- MnGaCu₂Ca in I-4m2, no. 119: ML-DFT-r2SCAN rms Fermi velocity ⟨v_F²⟩^(1/2) 5.83 ×10⁵ m/s
- AlGaSr₂Te₅ in C2/c, no. 15: ML-DFT-r2SCAN electron DOS effective mass 0.67 m0